Surrogate-model predictions

{"formula": "Pm-3n V3Sb(100) on Pm-3m SrTl(111)", "xc": "ML-estimated r²SCAN+rVV10", "work of separation [J m⁻²]": 2.1}
{"formula": "trigonal AgScSe2 (10-10) covered by trigonal TiS2 (0001)", "xc": "ML-estimated r²SCAN+rVV10", "work of separation [J m⁻²]": 0.26}
{"formula": "cubic Ca (111) covered by hexagonal Ta3AlC2 (0001)", "xc": "ML-estimated r²SCAN+rVV10", "work of separation [J m⁻²]": 2.7}
{"formula": "Fm-3m Ca(111) on P-3m1 Ge2As2Te5(0001)", "xc": "ML-estimated r²SCAN+rVV10", "remark": "this method failed a lab check: work of separation", "work of separation [J m⁻²]": 2.37}
{"formula": "rhombohedral B13C2 (0001) covered by rock-salt HoAs (100)", "xc": "ML-estimated r²SCAN+rVV10", "work of separation [J m⁻²]": 2.23}
{"formula": "P63/mmc PtSn(10-10) on I4/mmm Bi2O2Se(112)", "xc": "ML-estimated r²SCAN+rVV10", "remark": "this method failed a lab check: work of separation", "work of separation [J m⁻²]": 1.08}
{"formula": "fcc Th (111) covered by cubic La (111)", "xc": "ML-estimated r²SCAN+rVV10", "work of separation [J m⁻²]": 1.94}
{"formula": "tetragonal Si3Ge (112) [diamond structure (110)] covered by A15 Cr3Si (110)", "xc": "ML-estimated r²SCAN+rVV10", "remark": "this method failed a lab check: work of separation", "work of separation [J m⁻²]": 4.6}
{"formula": "Cd(0001) on BN(110) (zinc blende structure)", "xc": "ML-estimated r²SCAN+rVV10", "remark": "this method failed its lab check", "work of separation [J m⁻²]": 0.64}
{"formula": "I4/mmm WSi2(110) on P-6m2 GaSe(0001)", "xc": "ML-estimated r²SCAN+rVV10", "remark": "this method failed a lab check: work of separation", "work of separation [J m⁻²]": 0.53}
{"formula": "P63/mmc Ti3Al(0001) on Pm-3m BaMoO3(100)", "xc": "ML-estimated r²SCAN+rVV10", "work of separation [J m⁻²]": 3.55}
{"formula": "Zn (0001) coating on YTaO4 (010)", "xc": "ML-estimated r²SCAN+rVV10", "remark": "this method failed a lab check: a work of adhesion's change between two substrates", "work of separation [J m⁻²]": 0.48}